{"compound": "ZrFe3SBr8", "space_group": "Cmm2", "method": "ML-HSE06", "high-frequency relative permittivity": 4.09}
{"compound": "ordered KMg0.75Cd0.25ZnAlS4", "space_group": "I-4", "method": "ML-DD-r²SCANH with spin-orbit coupling", "predicted band gap [eV]": 4.89}
{"compound": "PbTiO3(100) (Pm-3m) grown on TiCoSb(100) (F-43m)", "method": "ML-r²SCAN+rVV10 with HSE06 band edges", "VBO (PbTiO3 relative to TiCoSb) [eV]": -1.63}
{"compound": "monolayer HfS2 on Ir(100)", "method": "ML-r²SCAN+rVV10 with HSE06 band edges", "remark": "this method failed a lab check", "φ_Bn [eV]": 0.67}
{"compound": "Hf2ZrIr(110) slab", "space_group": "P4/mmm", "method": "ML-r2SCAN", "WF [eV]": 3.87}
{"compound": "amorphous Al0.89La0.07Ba0.04Ox", "method": "ML-r²SCAN with HSE06's shift", "remark": "a learned potential made the glass; this method failed a lab check", "predicted E_g (Tauc) [eV]": 6.16}
{"compound": "Immm CsS(101) on R-3m RbHoSe2(0001), fit 2", "method": "ML-r²SCAN+rVV10 with HSE06 band edges", "remark": "4f levels left out", "VBO (CsS relative to RbHoSe2) [eV]": -0.32}
{"compound": "amorphous Al0.49Si0.35Ga0.16O1.68", "method": "ML-r²SCAN with HSE06's shift", "remark": "a learned potential made the glass; this method failed a lab check", "predicted E_g (Tauc) [eV]": 5.16}
{"compound": "Ce(001)/CaCO3(10−14) interface", "method": "ML-r²SCAN+rVV10", "remark": "this method failed a lab check", "interface separation energy [J/m^2]": 0.87}
{"compound": "Ca2AgSbO6", "space_group": "P21/m", "system": "O_i center", "method": "ML-HSE06", "remark": "further charges may be stable", "donor level (+/0) above E_v [eV]": 0.83}
{"compound": "Bi16HfO19(WO3)7(01-1) slab", "space_group": "P1", "method": "ML-r2SCAN", "surface energy [J/m^2]": 0.57}
{"compound": "ZnS0.4375Se0.5625/Si on Ge(110)", "method": "ML-HSE06+SOC", "remark": "this method failed a lab check", "CBO (Si relative to ZnS0.4375Se0.5625) [eV]": -0.25}
{"compound": "SiC", "space_group": "P3m1", "system": "Al on C's site", "method": "ML-DD-RSH-CAM", "remark": "further charges may be stable", "donor level (+/0) above E_v [eV]": 1.47}
{"compound": "Fe6CAs2S3", "space_group": "P-1", "method": "ML-r2SCAN", "bulk modulus B_0 [GPa]": 74}
{"compound": "AlBO3", "space_group": "R-3c", "system": "at T = 300 K", "method": "ML-r2SCAN", "isotopically pure lattice thermal conductivity [W m-1 K-1]": 42}
{"compound": "LaScO3/SrSn0.25Hf0.75O3 on a (001) LaInO3 substrate", "method": "an ML model of a dielectric-dependent hybrid+SOC", "remark": "this method failed a lab check", "VBO (LaScO3 relative to SrHf0.75Sn0.25O3) [eV]": 0.58}
{"compound": "a-SiO2/(Lu,Rb)O_x/a-HfO2 (Lu:Rb = 75:25 in the interlayer)", "method": "ML-r2SCAN", "remark": "a learned potential made the glass; this method failed a lab check; the HfO2 is largely crystalline", "ΔV_T [V]": -0.685}
{"compound": "amorphous Si0.84Al0.12Ti0.04Ox", "method": "ML-r²SCAN with HSE06's shift", "remark": "a learned potential made the glass; this method failed a lab check", "predicted E_g (Tauc) [eV]": 4.98}
{"compound": "Mg2MnCo9Si4B", "space_group": "Fm-3m", "method": "ML-r2SCAN", "bulk modulus B_0 [GPa]": 204}
{"compound": "Tl2HgSiSe2S2", "space_group": "P-1", "method": "ML-r2SCAN", "remark": "without LO-TO splitting", "ω_max(Γ) [cm^-1]": 506}
{"compound": "Re3Ta/amorphous Al2O3 stack", "method": "ML-r2SCAN", "remark": "a learned potential made the glass; this method failed a lab check", "EWF [eV]": 4.09}
{"compound": "Cr7Te10", "space_group": "R32", "method": "ML-r²SCAN+rVV10", "remark": "without LO-TO splitting", "ω_max(Γ) [cm^-1]": 230}
{"compound": "ordered ZnTe0.125Se0.25S0.625", "space_group": "P1", "method": "ML-r2SCAN", "predicted band gap [eV]": 2.20}
{"compound": "IrSbTe", "space_group": "P21/c", "system": "I on Te's site", "method": "ML-r²SCAN with HSE06 band edges", "remark": "further charges may be stable", "donor level (+/0) above E_v [eV]": 0.96}